Surrogate-model predictions

Within ML-predicted r²SCAN+rVV10, VTc(110) with a Nb$_3$Ge(110) overlayer is found to have an ideal work of separation of 4.9 J/m2. Si(111) with a FeNi(101) overlayer was studied in ML-predicted r²SCAN+rVV10 (remark: this method failed a lab check: work of separation), where its ideal work of separation equals 3.3 J/m2. SiO$_2$(110) [I$\bar{4}$2d] with a SrAg$_5$(10$\bar{1}$0) overlayer was studied in ML-predicted r²SCAN+rVV10 (remark: this method failed a lab check: work of separation), where its ideal work of separation equals 2.1 J/m2. Cu$_2$CdSnS$_4$(001) with a Cu(100) overlayer was studied in ML-predicted r²SCAN+rVV10 (remark: this method failed a lab check: work of separation), where its ideal work of separation equals 1.6 J/m2. Within ML-predicted r²SCAN+rVV10, R32 Ni3Se2(11-20) on P42/mnm MgF2(101) (remark: this method failed a lab check: work of separation) is found to have an ideal work of separation of 0.6 J/m2. Nb$_6$C$_5$(021) with a NbIr(110) overlayer was studied in ML-predicted r²SCAN+rVV10, where its ideal work of separation equals 4.5 J/m2. Within ML-predicted r²SCAN+rVV10, W$_2$B(211) with a Cr(110) overlayer is found to have an ideal work of separation of 4.8 J/m2. Within ML-predicted r²SCAN+rVV10, Ni$_3$Sn$_4$(100) with a V$_2$AlC(0001) overlayer is found to have an ideal work of separation of 3.8 J/m2. BaMg$_2$As$_2$(0001) with a BaSi$_2$O$_5$(100) overlayer was studied in ML-predicted r²SCAN+rVV10, where its ideal work of separation equals 0.7 J/m2. Within ML-predicted r²SCAN+rVV10, MgAl$_2$O$_4$(100) with a PaN(100) overlayer (remark: this method failed a lab check: work of separation) is found to have an ideal work of separation of 2.2 J/m2. GeSb$_2$Te$_4$(0001) with a Ta$_2$Si(112) overlayer was studied in ML-predicted r²SCAN+rVV10 (remark: this method failed a lab check: work of separation), where its ideal work of separation equals 2.1 J/m2. I-4 Zr3Te(110) on P63/mmc MoS2(0001) was studied in ML-predicted r²SCAN+rVV10 (remark: this method failed a lab check: work of separation), where its ideal work of separation equals 2.2 J/m2.